ML-r²SCAN gives monoclinic BaCa11Li3Mn3N13 (Pm, no. 6) (calculated at 300 K) a median phonon mean free path for heat conduction of 31.5 nm.
ML-r²SCAN predicts that orthorhombic CuS2SeSrY (Cmcm, no. 63) has an electronic polarizability of 20.7 Å³ per formula unit.
ML-r²SCAN+U shifted to the HSE06 gap predicts that monoclinic MgO7P2 (P2/c, no. 13) has a birefringence at a wavelength of 589 nm of 0.114.
ML-r²SCAN predicts that orthorhombic Mn2Rh (Cmcm, no. 63) has a vibrational Helmholtz energy A_vib at 1000 K of -365 meV/atom.
ML-HSE predicts that N on O's site in SbPO4 (P21/m) (remark: further charges may be stable) has a (0/-1) thermodynamic transition level below the conduction band edge of 4.07 eV.
ML-r²SCAN predicts that orthorhombic Cu2Eu3Ir2O11 (Imm2, no. 44) has an ωp,min of 0.42 eV.
ML-r²SCAN gives TlGe4 (P4/nbm) a minimum unscreened plasma energy over polarizations of 3.60 eV.
ML-r²SCAN+rVV10 gives triclinic Br16Cl15Cs3Hg8Tl4 (P-1, no. 2) a minimal lattice thermal conductivity (k_min) of 0.248 W/(m K).